Machine-learning estimates, not calculations

According to ML-estimated r2SCAN+rVV10, a Mg (10-10)/ZrNi$_3$ (10-10) junction has a work of separation of 2.99 J/m². According to ML-estimated r2SCAN+rVV10, a cubic La (111)/LaPt$_2$ (111) junction has a work of separation of 2.57 J/m². According to ML-estimated r2SCAN+rVV10, a Be (10-10)/MgWO$_4$ (110) junction (remark: this method failed a lab check: work of separation) has a work of separation of 1.2 J/m². According to ML-estimated r2SCAN+rVV10, a TaB (010)/Cr$_3$Si (111) junction has a work of separation of 5.93 J/m². According to ML-estimated r2SCAN+rVV10, Fm-3m HoTe(100) on Fm-3m Rh(111) has a work of separation of 2.85 J/m². At the ML-estimated r2SCAN+rVV10 level, a ZnSiAs$_2$ (101)/ZnSe (110) junction shows a work of separation of 0.62 J/m². At the ML-estimated r2SCAN+rVV10 level, a Mg (0001)/RbSmS$_2$ (10-14) junction (remark: this method failed a lab check: work of separation) shows a work of separation of 0.63 J/m². At the ML-estimated r2SCAN+rVV10 level, an YNiBi (110)/perovskite CaSnO$_3$ (001) junction shows a work of separation of 1.91 J/m². At the ML-estimated r2SCAN+rVV10 level, an YCu$_5$ (10-10)/NdBO$_3$ (100) junction (remark: this method failed a lab check: work of separation) shows a work of separation of 1.66 J/m². According to ML-estimated r2SCAN+rVV10, I4/mmm In(001) on P63/mmc Hf(10-11) has a work of separation of 2.75 J/m². According to ML-estimated r2SCAN+rVV10, a ZrSi (111)/TaON (100) junction (remark: this method failed a lab check: work of separation) has a work of separation of 1.73 J/m². At the ML-estimated r2SCAN+rVV10 level, a ScAl$_3$ (100)/Ca$_4$Al$_6$O$_{13}$ (100) junction (remark: this method failed a lab check: work of separation) shows a work of separation of 1.13 J/m². According to ML-estimated r2SCAN+rVV10, an Ir$_2$Si (100)/SrGa$_4$ (101) junction has a work of separation of 3.48 J/m². At the ML-estimated r2SCAN+rVV10 level, a HfGe$_2$ (010)/TaC (100) junction shows a work of separation of 2.11 J/m². According to ML-estimated r2SCAN+rVV10, Rh(001) on Al2O3(11−20) (corundum structure) (remark: this method failed a lab check: a work of adhesion's change between two substrates) has a work of separation of 1.62 J/m². At the ML-estimated r2SCAN+rVV10 level, I-42m Ag2ZnSnS4(001) on Fm-3m AgCl(100) shows a work of separation of 0.7 J/m². At the ML-estimated r2SCAN+rVV10 level, I4/mcm Ta2B(101) on P-6m2 NbN(10-11) shows a work of separation of 5.24 J/m². At the ML-estimated r2SCAN+rVV10 level, Pnma Pt2Ge3(100) on F-43m CdTe(111)B (remark: this method failed a lab check: work of separation) shows a work of separation of 1.23 J/m². At the ML-estimated r2SCAN+rVV10 level, an AuZn (100)/Ti$_5$Si$_4$ (001) junction shows a work of separation of 2.97 J/m². At the ML-estimated r2SCAN+rVV10 level, a ZnAl$_2$O$_4$ (100)/MgS (100) junction shows a work of separation of 1.4 J/m². At the ML-estimated r2SCAN+rVV10 level, P6/mmm NbAu2(10-11) on R-3m Sb2Te2Se(0001) (remark: this method failed a lab check: work of separation) shows a work of separation of 1.12 J/m². According to ML-estimated r2SCAN+rVV10, Pnma HfSi(001) on Pnma SrZnO2(100) (remark: this method failed a lab check: work of separation) has a work of separation of 1.06 J/m². According to ML-estimated r2SCAN+rVV10, I4/mcm Ta2B(101) on Pnna BiNbO4(010) (remark: this method failed a lab check: work of separation) has a work of separation of 2.63 J/m². At the ML-estimated r2SCAN+rVV10 level, P63/mmc Mg(10-10) on I41md TaAs(001) shows a work of separation of 2.74 J/m². According to ML-estimated r2SCAN+rVV10, P-3m1 NiTe2(0001) on P63/mmc ZrNi3(0001) has a work of separation of 2.16 J/m². According to ML-estimated r2SCAN+rVV10, a SrHg (111)/Tm (0001) junction has a work of separation of 1.9 J/m². According to ML-estimated r2SCAN+rVV10, a ScPt (111)/CaCl$_2$ (110) junction (remark: this method failed a lab check: work of separation) has a work of separation of 0.6 J/m². According to ML-estimated r2SCAN+rVV10, a TaIr$_3$ (100)/CaO (100) junction (remark: this method failed a lab check: work of separation) has a work of separation of 1.38 J/m². According to ML-estimated r2SCAN+rVV10, Pnma Ba3GeO(010) on I41/amd TiO2(112) has a work of separation of 1 J/m². According to ML-estimated r2SCAN+rVV10, a Gd$_2$Ti$_2$O$_7$ (110)/BaGeF$_6$ (11-20) junction has a work of separation of 0.78 J/m². At the ML-estimated r2SCAN+rVV10 level, I4/m Ba2CaWO6(110) on I41/amd BaCu2O2(001) shows a work of separation of 2.02 J/m². According to ML-estimated r2SCAN+rVV10, the TiAl-terminated Ti$_3$AlN (001)–K (110) interface (remark: this method has passed no lab check, and failed one on pairs that react) has a work of separation of 0.8 J/m².